Crystal & Symmetry & Functional & Optical reflectivity R at 633 nm [%] \\
\hline
Pd-Cu-Sc compound PdCu$_{12}$Sc$_3$ & P4/mmm & ML-r2SCAN & 54 \\
TmScInGa & F-43m & ML-r2SCAN & 59 \\